Machine-learning estimates, not calculations

When the niobium(100)/Ba2PCl(10-14) interface is calculated with ML-predicted r²SCAN+rVV10 (remark: this method failed a lab check: work of separation), the work of separation (WoS) is 1.47 J/m2.

We ran ML-predicted r²SCAN+rVV10 on the dinickel boride (110)/tetragonal hafnium oxide (100) interface (remark: this method failed a lab check: work of separation) and found that its work of separation (WoS) is 1.95 J/m2.

When I4/mmm Ba2PbO4(110) on Fm-3m BaS(100) is calculated with ML-predicted r²SCAN+rVV10, the work of separation (WoS) is 0.77 J/m2.

When the distrontium silicide (010)/KLaTe2(01-12) interface is calculated with ML-predicted r²SCAN+rVV10, the work of separation (WoS) is 0.74 J/m2.

We ran ML-predicted r²SCAN+rVV10 on the tantalum nitride (10-10) (P-6m2)/hafnium triselenide (001) interface (remark: this method failed a lab check: work of separation) and found that its work of separation (WoS) is 0.33 J/m2.

When the molybdenum diphosphide (021)/niobium diantimonide (10-1) interface is calculated with ML-predicted r²SCAN+rVV10, the work of separation (WoS) is 1.43 J/m2.

We ran ML-predicted r²SCAN+rVV10 on the potassium auride oxide (110)/lanthanum scandate (001) interface and found that its work of separation (WoS) is 0.73 J/m2.

We ran ML-predicted r²SCAN+rVV10 on the cobalt aluminide (110)/strontium metaniobate (010) interface (remark: this method failed a lab check: work of separation) and found that its work of separation (WoS) is 1.22 J/m2.

When the Nb5Ge3(110)/tellurium trioxide (01-12) interface is calculated with ML-predicted r²SCAN+rVV10 (remark: this method failed a lab check: work of separation), the work of separation (WoS) is 6.71 J/m2.

We ran ML-predicted r²SCAN+rVV10 on the HoMg(100)/zinc cyanamide (110) interface (remark: this method failed a lab check: work of separation) and found that its work of separation (WoS) is 1.89 J/m2.

We ran ML-predicted r²SCAN+rVV10 on P63/mmc Ti(10-10) on Pnnm Zr2Se(010) and found that its work of separation (WoS) is 3.33 J/m2.

We ran ML-predicted r²SCAN+rVV10 on cerium(111) in contact with indium tantalate (010) (remark: this method failed a lab check: a work of adhesion's change between two substrates) and found that its interfacial cleavage energy is 2.56 J/m2.

When Cmcm NiB(111) on Fm-3m ScS(100) is calculated with ML-predicted r²SCAN+rVV10, the work of separation (WoS) is 1.84 J/m2.

When Cmcm ZrSi2(010) on Fdd2 Sr3As4(110) is calculated with ML-predicted r²SCAN+rVV10 (remark: this method failed a lab check: work of separation), the work of separation (WoS) is 1.73 J/m2.

When Fm-3m LaH2(111) on Fm-3m Cu(110) is calculated with ML-predicted r²SCAN+rVV10, the work of separation (WoS) is 2.24 J/m2.

We ran ML-predicted r²SCAN+rVV10 on the ytterbium(110)/Hf5Si3(0001) interface and found that its work of separation (WoS) is 2.01 J/m2.